Learned estimates of DFT results for possibly hypothetical materials (not simulated directly):

| Crystal | Symmetry | Functional | Debye temperature [K] |
|---|---|---|---|
| In2Ga2AgAu6 | Immm | ML-r2SCAN meta-GGA | 138 |
| Pd2As2O7 | C2/m, No. 12 | ML-r2SCAN meta-GGA | 326 |
| BaAu3 | C2/m, No. 12 | ML-r2SCAN+rVV10 | 145 |
| ScNiSi5 | P4/mmm, No. 123 | ML-r2SCAN meta-GGA | 538 |
| YV6S8 | R-3, No. 148 | ML-r2SCAN meta-GGA | 454 |
| NiV3S6 | P6322, No. 182 | ML-r2SCAN meta-GGA | 493 |
| Mo3Ge | Pm-3n, No. 223 | ML-r2SCAN meta-GGA | 480 |
| Cu2ZrGa | P63/mmc, No. 194 | ML-r2SCAN meta-GGA | 392 |
| CaZrO2 | P63/mmc | ML-r2SCAN meta-GGA | 658 |
| Sc4IrO12 | Im-3m, No. 229 | ML-r2SCAN meta-GGA | 538 |
| Ta3Nb8NiRh3W9 | P4/mmm, No. 123 | ML-r2SCAN meta-GGA | 343 |
| In2GaSn12P | Pmm2, No. 25 | ML-r2SCAN meta-GGA | 203 |
| Ba2As2O7 | Imma, No. 74 | ML-r2SCAN meta-GGA | 434 |
| YNi4Zn3 | C2/m, No. 12 | ML-r2SCAN meta-GGA | 356 |
| scheelite LiEuF4 | - | ML-r2SCAN meta-GGA | 353 |
| Ti3Ir2Ga3 | P-62m, No. 189 | ML-r2SCAN meta-GGA | 381 |
| La2PdZn6 | P-3m1, No. 164 | ML-r2SCAN meta-GGA | 192 |
| Li4Ag4In | P-3m1, No. 164 | ML-r2SCAN meta-GGA | 217 |
| Ca15Al10Zn12Pt18 | Im-3m, No. 229 | ML-r2SCAN meta-GGA | 270 |
| EuB2S4 | P21/c, No. 14 | ML-r2SCAN meta-GGA | 341 |
| alpha-HfMo2O8 | - | ML-r2SCAN+rVV10 | 266 |
| Pt5Sn3 | Pbam | ML-r2SCAN meta-GGA | 207 |
| Mg2AlO2N | Cmc21 | ML-r2SCAN meta-GGA | 728 |
| Fe5Re | Cmmm, No. 65 | ML-r2SCAN meta-GGA | 409 |